Estimates from a network trained on simulations for known or invented materials.

an amorphous SiO2/HfO2 stack with a layer of yttrium oxide at a cation areal density of 3.6×10¹⁴ cm⁻² was studied in ML-r2SCAN (remark: a learned potential made the glass; this method failed a lab check; the HfO2 is largely crystalline), where its threshold-voltage change (ΔV_TH) equals -0.39 V.